Throughout this document, values are a machine-learned model's estimates of what the named functional would produce, not calculations or measurements. Some random noise has been added.

Result for the nearest-neighbour pair of one Zr atom in an interstitial position and a single Ta atom replacing Ge in Ge (remark: all defects neutral), surrogate HSE06 level, pair binding energy: 1.6 eV.
Question: For Zr(0001) deposited over 1.2e15 atoms/cm² of Si on Ti-ended TiB2(0001) (aluminium diboride structure) (remark: not checked against measurements), what is the relaxed interfacial work of separation in surrogate r2SCAN? Answer: 4.6 J/m².
The work of adhesion (energy per area to part the interface into relaxed surfaces, leaving the impurity where the energy is lower) for Hf-ended HfB2(0001) (aluminium diboride structure) coated with Cu(111), with a sheet density of 7.8e14 Cl atoms per cm² at the boundary (remark: this method has passed no lab check, and failed one on pairs that react), according to surrogate r2SCAN+rVV10, is 0.5 J/m².
Method: surrogate r2SCAN; property: segregation energy (best interface site versus semiconductor bulk, negative values favour pile-up); structure: Pt at an interstitial site placed at the Ti (hcp)-on-Si(001) interface (remark: an idealized interface); value: -3.0 eV.
The short answer is that the surrogate r2SCAN interfacial segregation energy (energy at the preferred interface site, taking the semiconductor interior as zero) for one Zr atom in an interstitial position located at the Si(110)/Hf5Ge3 boundary (remark: an idealized interface) is -3.2 eV.
Checked the surrogate r2SCAN interfacial segregation energy (energy at the preferred interface site, taking the semiconductor interior as zero) for interstitial Sc at the buried interface of YIn3 (relaxed from COD 1539399)-covered Si(110) (remark: an idealized interface) and got -2.1 eV.
Surrogate r2SCAN+rVV10 relaxed film-substrate work of separation for the Ru(0001)-on-LaAlO3(10-10) (rhombohedral perovskite structure) interface carrying an amount of N equivalent to 0.42 ML (remark: this method failed a lab check: a work of adhesion's change between two substrates): 1.25 J/m².
In the case of the Sn(100)/Fe2P-type Pd2Si(10-11) interface after the addition of Cl at 7.0 atoms per nm² (remark: this method has passed no lab check, and failed one on pairs that react), the relaxed interfacial work of separation from surrogate r2SCAN+rVV10 is 0.56 J/m2.
